Neural-network predictions for real and hypothetical materials (not first-principles results):

compound, space group, system, functional, total magnetic moment difference (cell with one vacancy minus perfect cell) [μB]
RhAsS, P213, neutral Vac_S, ML-r2SCAN, 0.00
Pt2SN2, P212121, neutral Vac_N, ML-r2SCAN, 0.77
BaPtBi, P-6m2, neutral Ba vacancy, ML-r2SCAN, 0.00
ordered SnSe0.25S0.75, P-1, neutral Vac_Se, ML-r2SCAN+rVV10, 0.00
K5Ba3As4Hf4O24, P-43m, neutral Vac_O, ML-r2SCAN, -0.03
Ti2Au2N, P-3m1, neutral Vac_N, ML-r2SCAN, 0.00
AgPdSe4, P2/c, neutral Vac_Se, ML-r2SCAN, 0.00
Li4Ca2Si2S3, R-3m, neutral Vac_S, ML-r2SCAN, 0.00
CaVMnBa5, P21/c, neutral Va_Ba, ML-r2SCAN+U, 0.64
Na7Ni5Ta6O24, P-1, neutral Ta vacancy, ML-r2SCAN+U, -1.74
SrPb2Os3O11, Pn-3, neutral Vac_O, ML-r2SCAN, 0.03
La2SiO4, Pm, neutral O vacancy, ML-r2SCAN, 0.00
Ca3Ni4Cd8, Fm-3m, neutral Vac_Ca, ML-r2SCAN, 0.00
Hg2In2ClF, Pmc21, neutral Vac_In, ML-r2SCAN+rVV10, 0.00
Ag2AuBi, Cmcm, neutral Vac_Ag, ML-r2SCAN, 0.00
Cu3BiTe4, I-42m, neutral Vac_Te, ML-r2SCAN+rVV10, 0.00
Hf8Ta12Sn10N5, Pbam, neutral Vac_N, ML-r2SCAN, 0.00
Sb2Co2O7, Fd-3m, neutral Vac_O, ML-r2SCAN, 0.00
V2ZnAl, P63/mmc, neutral Al vacancy, ML-r2SCAN, 0.03
Mg3SnSeS3, Cm, neutral Vac_Se, ML-r2SCAN, 0.00
V3Si, Cmcm, neutral V vacancy, ML-PBEsol, 0.00
Sc3C3Zr2, P-6m2, neutral Vac_Zr, ML-r2SCAN, -0.01
Hf3ON, R3c, neutral Vac_O, ML-r2SCAN+rVV10, 0.00
Mg6Cd2Te7Se, R3m, neutral Vac_Te, ML-HSE06, 0.00